| compound | symmetry | functional | permittivity at 633 nm (ε2) |
|---|---|---|---|
| Ag3Ga3La8Sr5Zn13 | Cm | ML-r²SCAN | 20 |